Neural-network predictions for materials that may not exist (not calculations).

Q: What does ML-r2SCAN meta-GGA give for SrZnOS(201) (Pnma)?
A: The ionization potential is 4.93 eV.